Rough figures, taken from calculations and perturbed at random

approximate HSE run on 2H-MoS2 (P63/mmc), P on S's site next to a vacancy of Mo (remark: P_S–v_Mo(-1) can rearrange into a lower defect; P_S–v_Mo can rearrange into a lower defect) finished: (−1/−2) level relative to the valence band maximum = 1.07 eV
approximate HSE run on silicon-I, Bi_Si–P_Si center finished: (+2/+1) level relative to the valence band maximum = 0.41 eV
approximate HSE run on α-quartz GeO2 (P3121), N on O's site next to a vacancy of O (remark: N_O–v_O(0) has rearranged away from the named sites) finished: complex binding energy for (N_O–V_O)⁰ formed from N_O⁰ + V_O⁰ (positive means attraction) = 1.39 eV
approximate HSE run on HZO (Pc, No. 7), Ga_Hf–Sc_Hf center, atomically ordered alloy (remark: the host may rearrange around Ga_Hf–Sc_Hf(+1); a lower state of Ga_Hf–Sc_Hf(+1) may be missing; the host may rearrange around Ga_Hf–Sc_Hf(0)) finished: (+1/0) level relative to the valence band maximum = 0.65 eV
approximate HSE run on zinc-blende gallium arsenide (F4̄3m, No. 216), C_As–Hᵢ center finished: complex binding energy for (C_As–Hᵢ)⁰ formed from C_As⁻¹ + Hᵢ⁺¹ (positive means attraction) = 1.49 eV
approximate HSE run on β-gallium oxide, S_O–V_O center (remark: S_O–v_O(+6) may not be converged; the host may rearrange around S_O–v_O(+6)) finished: (+6/+4) level relative to the valence band maximum = -0.25 eV
approximate HSE run on monoclinic hafnium oxide (P2₁/c, No. 14), Ca_Hf–Lu_Hf center (remark: the host may rearrange around Ca_Hf–Lu_Hf(+2); the host may rearrange around Ca_Hf–Lu_Hf(+1)) finished: (+2/+1) level relative to the valence band maximum = -0.03 eV
approximate HSE run on diamond-cubic germanium, As_Ge–Sb_Ge center finished: complex binding energy for (As_Ge–Sb_Ge)⁰ formed from As_Ge⁺¹ + Sb_Ge⁺¹ + 2 e⁻ (positive means attraction) = -0.23 eV
approximate HSE run on hexagonal lanthanum oxide, Ge_La–Zr_La center (remark: Ge_La–Zr_La(0) has rearranged away from the named sites; the host may rearrange around Ge_La–Zr_La(0); a level of Zr_La(0) may be missing) finished: complex binding energy for neutral defects (positive means attraction) = 2.21 eV
approximate HSE run on α-Al2O3 (R-3c), C on Al's site next to C on O's site (remark: C_Al–C_O(+5) may not be converged; the host may rearrange around C_Al–C_O(+4); the host may rearrange around C_Al–C_O(+5); a level of C_Al–C_O may be missing) finished: (+5/+4) level relative to the valence band maximum = 0.53 eV
approximate HSE run on monoclinic zirconia, Hf_Zr–Si_Zr center finished: complex binding energy for Fermi energy at mid-gap (positive means attraction) = 0.23 eV
approximate HSE run on α-quartz silica (P3₂21, No. 154), C_Si–Ga_Si center finished: (0/−1) level's depth below the conduction band minimum = 5.85 eV